Task: estimate the ML-r2SCAN with HSE06 band edges result for the Nb₃Ir/Si (111) interface (remark: this method failed a lab check).
Answer: Schottky barrier height for electrons 0.43 eV